Approximate values from a learned model for materials that may not exist.

ML-HSE06+SOC run on interface of InGaSb (31.25% In) with Al0.9375Ga0.0625As0.1875Sb0.8125 (substrate: ZnTe(110)) (remark: this method failed a lab check) finished: valence band offset (In0.3125Ga0.6875Sb relative to Al0.9375Ga0.0625As0.1875Sb0.8125) = 0.7 eV
ML-HSE06+SOC run on MgS0.1875Se0.8125/In0.875Ga0.125As on ZnSe0.75Te0.25(110) (remark: this method failed a lab check) finished: valence band offset (MgS0.1875Se0.8125 relative to In0.875Ga0.125As) = -2.1 eV
ML-HSE06+SOC run on interface of ZnCdSe (18.75% Zn) with InGaSb (31.25% In) (substrate: GaSb(110)) (remark: this method failed a lab check) finished: valence band offset (Zn0.1875Cd0.8125Se relative to In0.3125Ga0.6875Sb) = -1.6 eV
ML-HSE06+SOC run on interface of Si0.5Ge0.4375Sn0.0625 with silicon (substrate: AlAs(110)) (remark: this method failed a lab check) finished: valence band offset (Si0.5Ge0.4375Sn0.0625 relative to Si) = 0.3 eV
ML-HSE06+SOC run on GaAs0.125P0.875/AlAs0.6875Sb0.3125 on InP(001) (remark: this method failed a lab check) finished: valence band offset (GaAs0.125P0.875 relative to AlAs0.6875Sb0.3125) = 0.1 eV
ML-HSE06+SOC run on interface of SiGe (25% Ge) with Si0.875Ge0.09375Sn0.03125 (substrate: Si(001)) (remark: this method failed a lab check) finished: valence band offset (Si0.75Ge0.25 relative to Si0.875Ge0.09375Sn0.03125) = 0.0 eV
ML-HSE06+SOC run on interface of MgZnO (25% Mg) with gallium nitride (substrate: AlN(0001)) (remark: this method failed a lab check) finished: valence band offset (Mg0.25Zn0.75O relative to GaN) = -0.1 eV
ML-HSE06+SOC run on interface of Al0.5Ga0.5As0.5625P0.4375 with InGaP (6.25% In) (substrate: GaAs(001)) (remark: this method failed a lab check) finished: valence band offset (Al0.5Ga0.5As0.5625P0.4375 relative to In0.0625Ga0.9375P) = -0.1 eV
ML-HSE06+SOC run on interface of InGaAs (50% In) with ZnCdSe (62.5% Zn) (substrate: InP(001)) (remark: this method failed a lab check) finished: valence band offset (In0.5Ga0.5As relative to Zn0.625Cd0.375Se) = 0.8 eV
ML-HSE06+SOC run on interface of InGaAs (25% In) with In0.625Ga0.375As0.5Sb0.5 (substrate: Al0.875Ga0.125As(001)) (remark: this method failed a lab check) finished: valence band offset (In0.25Ga0.75As relative to In0.625Ga0.375As0.5Sb0.5) = -0.8 eV
ML-HSE06+SOC run on interface of InGaN (37.5% In) with AlGaN (12.5% Al) (substrate: GaN(0001)) (remark: this method failed a lab check) finished: valence band offset (In0.375Ga0.625N relative to Al0.125Ga0.875N) = 0.5 eV
ML-HSE06+SOC run on interface of Hg0.4375Cd0.25Mg0.3125Te with Hg0.375Cd0.625S0.3125Te0.6875 (substrate: CdTe(001)) (remark: this method failed a lab check) finished: valence band offset (Hg0.4375Cd0.25Mg0.3125Te relative to Hg0.375Cd0.625S0.3125Te0.6875) = -0.1 eV
ML-HSE06+SOC run on interface of GaAsSb (37.5% Sb) with In0.125Ga0.875As0.3125Sb0.6875 (substrate: AlAs0.125Sb0.875(001)) (remark: this method failed a lab check) finished: valence band offset (GaAs0.625Sb0.375 relative to In0.125Ga0.875As0.3125Sb0.6875) = 0.0 eV
ML-HSE06+SOC run on interface of In0.875Al0.125As0.625P0.375 with Al0.4375Ga0.5625As0.25Sb0.75 (substrate: InP(110)) (remark: this method failed a lab check) finished: valence band offset (In0.875Al0.125As0.625P0.375 relative to Al0.4375Ga0.5625As0.25Sb0.75) = -0.6 eV
ML-HSE06+SOC run on interface of AlGaAs (12.5% Al) with In0.3125Ga0.6875As0.25P0.75 (substrate: In0.75Al0.25P(001)) (remark: this method failed a lab check) finished: valence band offset (Al0.125Ga0.875As relative to In0.3125Ga0.6875As0.25P0.75) = 0.2 eV
ML-HSE06+SOC run on interface of InAlAs (68.75% In) with Zn0.375Cd0.1875Mg0.4375Se (substrate: AlAs0.4375Sb0.5625(110)) (remark: this method failed a lab check) finished: valence band offset (In0.6875Al0.3125As relative to Zn0.375Cd0.1875Mg0.4375Se) = 1.2 eV
ML-HSE06+SOC run on interface of ZnMgSe (93.75% Zn) with In0.0625Al0.25Ga0.6875As0.5P0.5 (substrate: InP(001)) (remark: this method failed a lab check) finished: valence band offset (Zn0.9375Mg0.0625Se relative to In0.0625Al0.25Ga0.6875As0.5P0.5) = -0.7 eV
ML-HSE06+SOC run on Hg0.6875Zn0.3125S0.1875Se0.8125/InAs0.75Sb0.25 on GaSb(001) (remark: this method failed a lab check) finished: valence band offset (Hg0.6875Zn0.3125S0.1875Se0.8125 relative to InAs0.75Sb0.25) = -0.5 eV
ML-HSE06+SOC run on interface of InGaAs (56.25% In) with InAlAs (25% In) (substrate: In0.5Al0.5As0.625P0.375(110)) (remark: this method failed a lab check) finished: valence band offset (In0.5625Ga0.4375As relative to In0.25Al0.75As) = 0.5 eV
ML-HSE06+SOC run on interface of gallium arsenide with AlGaAs (6.25% Al) (substrate: Ge(110)) (remark: this method failed a lab check) finished: valence band offset (GaAs relative to Al0.0625Ga0.9375As) = 0.0 eV
ML-HSE06+SOC run on interface of ZnCdSe (37.5% Zn) with Al0.375Ga0.625As0.875Sb0.125 (substrate: Si(110)) (remark: this method failed a lab check) finished: valence band offset (Zn0.375Cd0.625Se relative to Al0.375Ga0.625As0.875Sb0.125) = -0.8 eV
ML-HSE06+SOC run on interface of indium phosphide with aluminum antimonide (substrate: AlSb(001)) (remark: this method failed a lab check) finished: valence band offset (InP relative to AlSb) = -0.3 eV
ML-HSE06+SOC run on interface of zinc telluride with Hg0.1875Cd0.125Mg0.6875Se (substrate: ZnTe(001)) (remark: this method failed a lab check) finished: valence band offset (ZnTe relative to Hg0.1875Cd0.125Mg0.6875Se) = 1.1 eV
ML-HSE06+SOC run on interface of SiGe (68.75% Ge) with SiGe (28.125% Ge) (substrate: Ge(001)) (remark: this method failed a lab check) finished: valence band offset (Si0.3125Ge0.6875 relative to Si0.71875Ge0.28125) = 0.2 eV
ML-HSE06+SOC run on AlAs0.875Sb0.125/AlP0.625Sb0.375 on GaAs(001) (remark: this method failed a lab check) finished: valence band offset (AlAs0.875Sb0.125 relative to AlP0.625Sb0.375) = -0.2 eV
ML-HSE06+SOC run on interface of ZnCdSe (68.75% Zn) with HgMgS (56.25% Hg) (substrate: Zn0.75Cd0.25Se(001)) (remark: this method failed a lab check) finished: valence band offset (Zn0.6875Cd0.3125Se relative to Hg0.5625Mg0.4375S) = 0.5 eV
ML-HSE06+SOC run on Ge/Si0.46875Ge0.53125 on GaAs(001) (remark: this method failed a lab check) finished: valence band offset (Ge relative to Si0.46875Ge0.53125) = 0.3 eV
ML-HSE06+SOC run on interface of aluminum arsenide with In0.0625Al0.9375As0.0625P0.9375 (substrate: GaAs(001)) (remark: this method failed a lab check) finished: valence band offset (AlAs relative to In0.0625Al0.9375As0.0625P0.9375) = 0.3 eV
ML-HSE06+SOC run on interface of In0.5Al0.125Ga0.375As with Cd0.4375Mg0.5625S0.5Se0.5 (substrate: InP(001)) (remark: this method failed a lab check) finished: valence band offset (In0.5Al0.125Ga0.375As relative to Cd0.4375Mg0.5625S0.5Se0.5) = 1.5 eV
ML-HSE06+SOC run on interface of In0.5625Al0.4375As0.75Sb0.25 with In0.5Al0.1875Ga0.3125As (substrate: GaSb(001)) (remark: this method failed a lab check) finished: valence band offset (In0.5625Al0.4375As0.75Sb0.25 relative to In0.5Al0.1875Ga0.3125As) = 0.0 eV
ML-HSE06+SOC run on interface of zinc selenide with magnesium selenide (substrate: Al0.4375Ga0.5625Sb(001)) (remark: this method failed a lab check) finished: valence band offset (ZnSe relative to MgSe) = 1.0 eV
ML-HSE06+SOC run on Si0.96875Sn0.03125/Si0.25Ge0.6875Sn0.0625 on GaAs(001) (remark: this method failed a lab check) finished: valence band offset (Si0.96875Sn0.03125 relative to Si0.25Ge0.6875Sn0.0625) = -0.5 eV